Machine-learning estimates, not calculations

[ML-estimated HSE06] m-HfO2, complex of a vacancy left by a missing Hf atom and Se occupying one O site at nearest-neighbour separation (remark: shallow levels aren't counted): thermodynamic charge transition level (0/-2) from the valence band = 2.63 eV
[ML-predicted HSE06] theta-Al2O3, Ca_Al substitutional defect as a nearest neighbour of one Sc atom in place of a host Al atom (remark: shallow levels aren't counted): 0/-1 level relative to the VBM = 0.95 eV
[ML-predicted HSE06] BN (F-43m), O at a site normally held by N in the first coordination shell of the Ga-on-B substitution (remark: shallow levels aren't counted): +1/0 level, VBM-referenced = 4.15 eV
[ML-predicted HSE06] bixbyite Y2O3, N atom at an interstitial site beside Li at an Y site (remark: shallow levels aren't counted): -2/-3 charge-state transition energy above the VBM = 3.57 eV
[ML-estimated HSE06] α-quartz SiO2, nearest-neighbour configuration of a single Li interstitial and the Cr_i defect (remark: shallow levels aren't counted): transition level above valence band (+1/0) = 5.73 eV
[surrogate HSE06] InGaZnO4 (P2/m), Mg occupying one Ga site next to an interstitial F atom, an ordered alloy (remark: shallow levels aren't counted): thermodynamic charge transition level (-1/-2) from the valence band = 1.45 eV
[estimated HSE06] baddeleyite (ZrO2), nearest-neighbor pair of an extra, interstitial Cr atom and substitutional Sr on the Zr sublattice (remark: shallow levels aren't counted): thermodynamic charge transition level (-1/-2) from the valence band = 4.36 eV
[surrogate HSE06] bixbyite In2O3 (Ia-3), Ca_In-Mo_In complex (remark: shallow levels aren't counted): +2/+1 thermodynamic level (from VBM) = 2.02 eV
[surrogate HSE06] wurtzite GaN, substitutional Cu on the Ga sublattice paired with substitutional Hf on the Ga sublattice (remark: shallow levels aren't counted): 0/-1 level relative to the VBM = 1.27 eV
[estimated HSE06] diamond cubic Si, nearest-neighbor pair of a Be_i interstitial and a Ga atom occupying a Si site (remark: shallow levels aren't counted): thermodynamic charge transition level (+1/-1) from the valence band = 1.08 eV
[ML-estimated HSE06] B4 ZnO, interstitial Co next to interstitial Mn (remark: shallow levels aren't counted): transition level above valence band (+4/+3) = 0.74 eV
[ML-HSE06] 4H-SiC, Sr_Si substitution beside Bi at a Si site (remark: shallow levels aren't counted): +1/0 thermodynamic level (from VBM) = 0.9 eV
[surrogate HSE06] A-type La2O3, substitutional S on the O site directly beside the C-on-La substitution (remark: shallow levels aren't counted): transition level above valence band (+5/+3) = 1.75 eV
[ML-HSE06] β-Ga2O3, nearest-neighbour pair of a single Mo atom replacing Ga and an extra O atom between lattice sites (remark: shallow levels aren't counted): thermodynamic charge transition level (+1/0) from the valence band = 2.63 eV